formula; symmetry; functional; absolute value of the hydrostatic piezoelectric modulus dh [pC/N]
Zn2GaNbN4; Pmn21; ML-r2SCAN; 0.54